Mn₂KHTe₂ (Pmmn, orthorhombic)
functional: ML-r2SCAN+rVV10
μ0M: 0.000 T

InAgTa₄C₂ (P6₃/mmc, hexagonal)
functional: ML-DFT-r2SCAN
imaginary part of the dielectric constant due to interband transitions at 1.25 eV: 34.5

ZrRh5P3 (Pnma)
functional: ML-DFT-r2SCAN
DOS at the Fermi level: 0.420 per eV per atom

CoGeMoSe₆ (Pm, monoclinic)
functional: ML-r2SCAN+rVV10
D_calc: 6.08 g/cm³

SrLa2Si2IrO10 (P-31c)
functional: ML-r2SCAN shifted to the HSE06 gap
long-wavelength birefringence: 0.158

In₁₀Sr₂B₅Sb₆Te (P4̄m2, tetragonal)
functional: ML-r2SCAN+rVV10
D(EF): 0.187 per eV per atom

barium chromate(V) (Ba₃Cr₂O₈) (P1, triclinic)
functional: ML-r2SCAN+U and HSE06
maximum IR mode intensity: 1817 km/mol

RbSbBrF₃ (P1̄, triclinic), vacancy on the F sublattice
functional: ML-r2SCAN with HSE06 band edges
remark: further charges may be stable
Ec − ε(+/0): 2.25 eV

BaSe₂O₇ (P1̄, triclinic)
functional: ML-r2SCAN shifted to the HSE06 gap
Abbe number: 48.2

LaHI (R3̄m, rhombohedral)
functional: ML-r2SCAN+rVV10
Debye temp. (from avg. phonon frequency): 655 K

Ca2MnSbO7 (Imma)
functional: ML-r2SCAN+U
P(EF): 98 %

AgHg2AlS4 (I-42m)
functional: ML-r2SCAN+rVV10
mh* (ab plane): 1.23 m₀

Ag2Ni3F8 (C2/m)
functional: ML-r2SCAN+U+rVV10
estimated volume deformation potential of the minimum direct band gap: 0.50 eV

BiPtSe (P3m1)
functional: ML-DFT-r2SCAN
estimated band gap with SOC: 0.00 eV

SnGe₃S₄ (Pm, monoclinic)
functional: ML-r2SCAN + SOC
spin-splitting parameter α of the conduction band: 0.1821 eV Å

ZnMg₂Ba (P6₃/mmc, hexagonal)
functional: ML-DFT-r2SCAN
elastic constant C12: 19 GPa

Mg₂Sb₂O₇ (C2/m, monoclinic), temp. 300 K
functional: ML-DFT-r2SCAN
lattice contribution to the thermal conductivity with 100 nm grains: 2.61 W m-1 K-1

Sr3Ta12Si8Sn3O52 (Cc)
functional: ML-DFT-r2SCAN
elastic constant C44: 68.1 GPa

Sr₂S₃ (C2/m, monoclinic)
functional: ML-r2SCAN+rVV10 shifted to the HSE06 gap
maximum theoretical PV efficiency for a 0.5-micrometer-thick absorber (direct absorption only): 1.8 %

SnZrIr₂ (Fm3̄m, cubic)
functional: ML-DFT-r2SCAN
imaginary part of the dielectric constant due to interband transitions at 0.75 eV: 24.8

BaCaAg11Rh (Pm-3m)
functional: ML-DFT-r2SCAN
lateral contraction ratio ν: 0.363

Au₂PtAg₆Ca₆O₁₂ (C2/c, monoclinic)
functional: ML-DFT-r2SCAN
mean vibrational frequency: 269 1/cm

In₅Pu (Cmmm, orthorhombic)
functional: ML-DFT-r2SCAN
reflectivity (450 nm): 70.4 %

Sr₂HoB₂ (I4/mmm, tetragonal)
functional: ML-DFT-r2SCAN
elastic constant C66: 24.0 GPa